Within ML-r2SCAN, BaGa5Pt2 [Immm] is found to have an interband ε2 (0.5 eV) of 34.2.